ML estimates (not simulated directly).

Cd2ZnAs6 (cadmium zinc arsenide) (space group F222)
functional: ML-r2SCAN+rVV10 and r2SCAN
maximum thickness-shear electromechanical coupling coefficient k²: 0 %

Ga1 Ge1 Nb1 O6 (space group P4_2nm)
functional: ML-r2SCAN
maximum thickness-shear electromechanical coupling coefficient k²: 2 %

HgCdTe2 (space group Pmn21)
functional: ML-r2SCAN+rVV10 and r2SCAN
maximum thickness-shear electromechanical coupling coefficient k²: 0 %

Ag2In2Se3Te (space group C2)
functional: ML-r2SCAN
maximum thickness-shear electromechanical coupling coefficient k²: 3 %